These calculated values have been blurred a little, so none is exact

compound	symmetry	case	method	remark	result
rutile TiO2	P42/mnm	Ga on Ti's site next to Ga on Ti's site	approximate HSE	sensitive to the host's soft mode; Ga_Ti–Ga_Ti can rearrange into a lower defect	pairing energy (energy released on pairing) for Fermi level at the host's own trapped hole's level 0.11 eV
h-BN	-	missing nitrogen atom paired with carbon at the nitrogen position	approximate HSE	C_N–v_N(-1) has rearranged away from the named sites	pairing energy (energy released on pairing) for C_N^{-} + v_N^{0} ⇌ (C_N-v_N)^{-} 0.98 eV
zircon-type HfSiO4	-	titanium at the hafnium position paired with a silicon-on-hafnium antisite	approximate HSE	-	pairing energy (energy released on pairing) for neutral defects -0.11 eV
InGaZnO4	P2/m, no. 10	missing indium atom paired with a gallium-on-zinc antisite, an ordered alloy	approximate HSE	Ga_Zn–v_In(+2) can rearrange into a lower defect; the host may rearrange around Ga_Zn–v_In(+2); a lower state of Ga_Zn–v_In(+2) may be missing; Ga_Zn–v_In can rearrange into a lower defect; the host may rearrange around v_In(0)	pairing energy (energy released on pairing) for Ga_Zn^{+} + v_In^{0} + h⁺ ⇌ (Ga_Zn-v_In)^{2+} 0.39 eV
m-ZrO2	-	interstitial fluorine paired with interstitial fluorine	approximate HSE	the host may rearrange around F_i–F_i(0); the host may rearrange around F_i(0); F_i can rearrange into a lower defect	pairing energy (energy released on pairing) for F_i^{0} + F_i^{0} ⇌ (F_i-F_i)^{0} 1.75 eV
molybdenite (MoS2)	P6_3/mmc, no. 194	niobium at the molybdenum position paired with carbon at the sulfur position	approximate HSE	-	pairing energy (energy released on pairing) for EF at midgap -0.17 eV
sapphire (Al2O3)	-	calcium at the aluminum position paired with carbon at the oxygen position	approximate HSE	the host may rearrange around C_O–Ca_Al(+2)	pairing energy (energy released on pairing) for C_O^{3+} + Ca_Al^{-} ⇌ (C_O-Ca_Al)^{2+} 2.32 eV
monoclinic HfO2	P2_1/c, no. 14	interstitial nitrogen paired with tantalum at the hafnium position	approximate HSE	Ta_Hf–N_i(-2) can rearrange into a lower defect; Ta_Hf–N_i can rearrange into a lower defect; N_i(-3) can rearrange into a lower defect; the host may rearrange around N_i(-3); N_i can rearrange into a lower defect	pairing energy (energy released on pairing) for Ta_Hf^{+} + N_i^{3-} ⇌ (Ta_Hf-N_i)^{2-} 0.86 eV
4H-SiC	-	magnesium at the silicon position paired with boron at the silicon position	approximate HSE	B_Si–Mg_Si can rearrange into a lower defect	pairing energy (energy released on pairing) for B_Si^{0} + Mg_Si^{+} ⇌ (B_Si-Mg_Si)^{+} 0.83 eV
wurtzite GaN	-	interstitial hydrogen paired with scandium at the gallium position	approximate HSE	-	pairing energy (energy released on pairing) for EF at the CBM 0.36 eV
c-Si	-	silicon self-interstitial paired with substitutional phosphorus	approximate HSE	P_Si–Si_i(0) has rearranged away from the named sites	pairing energy (energy released on pairing) for neutral defects 1.41 eV
ordered Hf0.5Zr0.5O2	Pc, no. 7	missing oxygen atom paired with scandium at the hafnium position, an ordered alloy	approximate HSE	-	pairing energy (energy released on pairing) for Sc_Hf^{-} + v_O^{0} ⇌ (Sc_Hf-v_O)^{-} 0.21 eV
tetragonal rutile SnO2	-	niobium at the tin position paired with aluminum at the tin position	approximate HSE	-	pairing energy (energy released on pairing) for Al_Sn^{-} + Nb_Sn^{+} ⇌ (Al_Sn-Nb_Sn)^{0} 0.81 eV
beta-Ga2O3	C2/m, no. 12	lithium at the gallium position paired with beryllium at the gallium position	approximate HSE	the host may rearrange around Be_Ga–Li_Ga(+1)	pairing energy (energy released on pairing) for Be_Ga^{0} + Li_Ga^{+} ⇌ (Be_Ga-Li_Ga)^{+} 0.42 eV
zinc-blende InP	F-43m	C on P's site next to Mg on In's site	approximate HSE	-	pairing energy (energy released on pairing) for neutral defects 0.13 eV
alpha-quartz SiO2	P3221	Ga on Si's site next to Ge on Si's site	approximate HSE	-	pairing energy (energy released on pairing) for Ga_Si^{0} + Ge_Si^{0} ⇌ (Ga_Si-Ge_Si)^{0} -0.09 eV